Estimates from a network trained on simulations for known or invented materials (not simulated directly):

| crystal | symmetry | theory | estimated Eg^SOC [eV] |
|---|---|---|---|
| As1 Bi2 Ge1 Ti6 Zn1 | P1, #1 | ML-r²SCAN | 0.00 |